crystal & space group & functional & elastic constant C11 [GPa] \\
\hline
Co5AuS8 & F-43m & ML-r²SCAN & 168 \\
RuPd2AgIn4 & R-3m & ML-r²SCAN & 183 \\